We used a machine-learned model to estimate what the named method would give for every value below; these are not calculations or measurements. Some random noise has been added.

In the surrogate r2SCAN description of the PtSn4 (relaxed from COD 1522862)/SiGe(001) interface with one Ni atom in an interstitial position (remark: an idealized interface), the dopant segregation energy (positive if the dopant prefers the semiconductor interior to every interface site) is -0.96 eV.
The table lists the surrogate r2SCAN segregation energy (minimum dopant energy over interface sites minus its energy within the semiconductor) for a substitutional Bi atom at the plane of contact between amorphous Hf0.5Zr0.5O1.45N0.36 and Si(001) (remark: an idealized interface; a learned potential made the glass) as about -1.5 eV.
System: the Pt interstitial located at the Ge(001)/NbIr3 (relaxed from COD 1538111) boundary (remark: an idealized interface); functional: surrogate r2SCAN; best-site segregation energy (interface minus semiconductor interior): about -1.35 eV.
As for Al substituting for Si where MgPd meets Si(111) (remark: an idealized interface), the interface segregation energy (referenced to the dopant inside the semiconductor, negative if the best interface site attracts it) with surrogate r2SCAN comes out at -1.8 eV.
This section concerns interstitial Ta at the Si(111) face beneath a layer of Ir (remark: an idealized interface), whose segregation energy (minimum dopant energy over interface sites minus its energy within the semiconductor) in surrogate r2SCAN is -2.20 eV.
This section concerns vanadium at an interstitial site located at the SiGe(110)/YTe boundary (remark: an idealized interface), whose minimum segregation energy (interface minus semiconductor interior, at the most favourable site) in surrogate r2SCAN is about -1.5 eV.
The interface segregation energy obtained with surrogate r2SCAN for an interstitial Fe atom located at the Ge(111)/Zr3Si2 boundary (remark: an idealized interface) is -2.4 eV.
Here the interfacial segregation energy for a single Zn interstitial at an interface site in the YGa6/Si(001) stack (remark: an idealized interface) is given by surrogate r2SCAN as about -1.8 eV.
Based on surrogate r2SCAN, the interfacial segregation energy (energy at the preferred interface site, taking the semiconductor interior as zero) for LaSi on Ge(110) with the Ti_i defect at the interface (remark: an idealized interface) is estimated at about -2.8 eV.
Turning to the S_Si substitutional defect at the interface of Si(001) with an overlayer of amorphous Ta0.7Ga0.3O2.2 (remark: an idealized interface; a learned potential made the glass), the surrogate r2SCAN segregation energy amounts to -1.2 eV.
The entry for one Pt atom in an interstitial position at the plane of contact between Ir2Si (Co2Si type) and Si(111) (remark: an idealized interface) records the surrogate r2SCAN best-site segregation energy (interface minus semiconductor interior) as about -2.03 eV.
When an extra Pd atom between lattice sites at the interface of Si(110) with an overlayer of V3Ge (relaxed from COD 1538974) (remark: an idealized interface) is treated with surrogate r2SCAN, the interfacial dopant segregation energy is -1.98 eV.
Surrogate r2SCAN puts the interfacial dopant segregation energy for an extra C atom between lattice sites at the SiGe(001) face beneath a layer of In (remark: an idealized interface) at -1.9 eV.
For an extra Mo atom between lattice sites at the plane of contact between V2C and Si(001) (remark: an idealized interface), surrogate r2SCAN gives the solute segregation energy (energy with the dopant at its preferred interface site less that with it in the semiconductor) as about -2.0 eV.
In the surrogate r2SCAN description of Yb3Ge5 on Si(111) with Pd at an interstitial site at the interface (remark: an idealized interface), the energy of segregation (dopant at the optimal interface site minus dopant in the semiconductor) is -0.3 eV.
With surrogate r2SCAN, the minimum segregation energy (interface minus semiconductor interior, at the most favourable site) for Zn at an interstitial site where Os meets Ge(111) (remark: an idealized interface) is -1.45 eV.
For reference, the surrogate r2SCAN dopant segregation energy (positive if the dopant prefers the semiconductor interior to every interface site) for Hf5Ge3 on SiGe(001) with the Ag interstitial at the interface (remark: an idealized interface) is -2.8 eV.
The value we adopt for the surrogate r2SCAN best-site segregation energy of the Fe_i defect in the interfacial region of Ir2Si (Co2Si type)/Si(110) (remark: an idealized interface) is -1.7 eV.
